# Properties predicted by machine learning for real and hypothetical materials (not calculations)

Calculations on one titanium and one zirconium atom with their lattice sites swapped in ZrTi (Im3̄m) (charge: 0) with ML-DFT-r2SCAN yield a site-exchange energy for two neighboring atoms of 0.0 eV. With ML-DFT-r2SCAN, we obtain for one americium and one strontium atom with their lattice sites swapped in Sr₄AmO(PO₄)₃ (P2₁/m) (charge: 0) a site-exchange energy for two neighboring atoms of 1.0 eV. Calculations on one uranium and one thallium atom with their lattice sites swapped in Tl₆UO₆ (R3̄) (charge: 0) with ML-DFT-r2SCAN yield a site-exchange energy for two neighboring atoms of 2.9 eV. With ML-DFT-r2SCAN, we obtain for In and Sr on each other's sites in SrIn2O4 (Pnma) (charge: 0) a site-exchange energy for two neighboring atoms of 2.5 eV. Calculations on one germanium and one silicon atom with their lattice sites swapped in Si₃GeTe₂Se₂ (R3m) (charge: 0) with ML-r2SCAN+rVV10 yield a site-exchange energy for two neighboring atoms of -0.2 eV. Calculations on one germanium and one chromium atom with their lattice sites swapped in Cr₅Ge₂O₁₂ (C2/m) (charge: 0) with ML-DFT-r2SCAN yield a site-exchange energy for two neighboring atoms of 1.2 eV. Calculations on one zinc and one copper atom with their lattice sites swapped in CuZn₂ (Fddd) (charge: 0) with ML-DFT-r2SCAN yield a site-exchange energy for two neighboring atoms of 0.2 eV. Calculations on one scandium and one zinc atom with their lattice sites swapped in Zn₂Sc₂O₅ (R3m) (charge: 0) with ML-DFT-r2SCAN yield a site-exchange energy for two neighboring atoms of -0.4 eV. Calculations on one calcium and one ruthenium atom with their lattice sites swapped in Ba₃CaRu₂O₉ (P3̄m1) (charge: 0) with ML-DFT-r2SCAN yield a site-exchange energy for two neighboring atoms of 3.4 eV. Calculations on one platinum and one silicon atom with their lattice sites swapped in PtSnSi (C2) (charge: 0) with ML-DFT-r2SCAN yield a site-exchange energy for two neighboring atoms of 1.8 eV. Calculations on one rhodium and one germanium atom with their lattice sites swapped in V₂Rh₅Ge (Pbam) (charge: 0) with ML-DFT-r2SCAN yield a site-exchange energy for two neighboring atoms of 1.3 eV. Calculations on one sulfur and one zinc atom with their lattice sites swapped in LiZnInS₃ (R3m) (charge: 0) with ML-r2SCAN+rVV10 yield a site-exchange energy for two neighboring atoms of 4.4 eV. Calculations on one selenium and one tin atom with their lattice sites swapped in SnSe₂ (I4̄2d) (charge: 0) with ML-DFT-r2SCAN yield a site-exchange energy for two neighboring atoms of 2.8 eV. With ML-DFT-r2SCAN, we obtain for Ni and Ce on each other's sites in CeNiCu (Pnma) (charge: 0) a site-exchange energy for two neighboring atoms of 2.8 eV. Calculations on one palladium and one zinc atom with their lattice sites swapped in TiMn₃Zn₂Pd₁₈ (P1̄) (charge: 0) with ML-DFT-r2SCAN yield a site-exchange energy for two neighboring atoms of 0.1 eV. With ML-DFT-r2SCAN, we obtain for one ruthenium and one zirconium atom with their lattice sites swapped in Zr₃RuC₄ (Immm) (charge: 0) a site-exchange energy for two neighboring atoms of 2.6 eV. Calculations on Ag and Ba on each other's sites in BaAgP (P63/mmc) (charge: 0) with ML-DFT-r2SCAN yield a site-exchange energy for two neighboring atoms of 3.5 eV. Calculations on one silicon and one scandium atom with their lattice sites swapped in Ca₂LaSc₄Si₄ (Immm) (charge: 0) with ML-DFT-r2SCAN yield a site-exchange energy for two neighboring atoms of 3.0 eV. Calculations on one palladium and one silver atom with their lattice sites swapped in AgPd₂Se₃ (P3̄m1) (charge: 0) with ML-DFT-r2SCAN yield a site-exchange energy for two neighboring atoms of 0.8 eV. With ML-DFT-r2SCAN, we obtain for one carbon and one zinc atom with their lattice sites swapped in Zr₆Zn₂₃C (Fm3̄m) (charge: 0) a site-exchange energy for two neighboring atoms of 3.1 eV. Calculations on Ge and Cd on each other's sites in Cd2GeO4 (Pnma) (charge: 0) with ML-DFT-r2SCAN yield a site-exchange energy for two neighboring atoms of 3.2 eV. With ML-DFT-r2SCAN, we obtain for one antimony and one tin atom with their lattice sites swapped in Sb₃Sn₇ (Im3̄m) (charge: 0) a site-exchange energy for two neighboring atoms of 0.1 eV. Calculations on one strontium and one radium atom with their lattice sites swapped in RaSrCu₂O₄ (P4/mmm) (charge: 0) with ML-r2SCAN+U yield a site-exchange energy for two neighboring atoms of 0.4 eV. Calculations on one carbon and one arsenic atom with their lattice sites swapped in Zr₄CAs₃ (P2/c) (charge: 0) with ML-DFT-r2SCAN yield a site-exchange energy for two neighboring atoms of 2.5 eV. Calculations on In and Cu on each other's sites in LaCu2In (Pmma) (charge: 0) with ML-DFT-r2SCAN yield a site-exchange energy for two neighboring atoms of 0.8 eV. With ML-DFT-r2SCAN, we obtain for one copper and one mercury atom with their lattice sites swapped in CuHg₂AlO₄ (I4̄) (charge: 0) a site-exchange energy for two neighboring atoms of 0.4 eV. With ML-r2SCAN+rVV10, we obtain for Pa and Ag on each other's sites in AgPaVS4 (Imma) (charge: 0) a site-exchange energy for two neighboring atoms of 1.7 eV. With ML-DFT-r2SCAN, we obtain for one molybdenum and one magnesium atom with their lattice sites swapped in MgMo₂O₄ (Fd3̄m) (charge: 0) a site-exchange energy for two neighboring atoms of 2.2 eV. Calculations on one oxygen and one vanadium atom with their lattice sites swapped in V₉O₂₁(PO₄) (I4̄) (charge: 0) with ML-DFT-r2SCAN yield a site-exchange energy for two neighboring atoms of 5.5 eV. Calculations on one lead and one manganese atom with their lattice sites swapped in PbMnO₃ (R3̄) (charge: 0) with ML-DFT-r2SCAN yield a site-exchange energy for two neighboring atoms of 2.3 eV. With ML-DFT-r2SCAN, we obtain for one calcium and one boron atom with their lattice sites swapped in CaLaB₁₂ (Fm3̄m) (charge: 0) a site-exchange energy for two neighboring atoms of 8.3 eV. Calculations on one titanium and one vanadium atom with their lattice sites swapped in TiV(PO₄)₂ (P1) (charge: 0) with ML-r2SCAN+U yield a site-exchange energy for two neighboring atoms of 0.0 eV.